Q: What does ML-HSE06 give for the (310) surface of PSe2 in C2/m (from the bulk band edges)?
A: The E_vac − E_VBM is 5.38 eV.